Properties predicted by machine learning for real and hypothetical materials

ML-r²SCAN+rVV10 gives a stack of two Ir2Se5 monolayers (remark: this method failed a lab check) a work of adhesion (Wad) of 0.544 J m⁻².

ML-r²SCAN+rVV10 predicts that bilayer GeI2 (remark: this method failed a lab check) has a work of adhesion (Wad) of 0.202 J m⁻².

ML-r²SCAN+rVV10 gives a stack of two VTlP2S6 monolayers (remark: this method failed a lab check) a work of adhesion (Wad) of 0.243 J m⁻².

ML-r²SCAN+rVV10 gives a stack of two Sb2Te2S monolayers (remark: this method failed a lab check) a work of adhesion (Wad) of 0.308 J m⁻².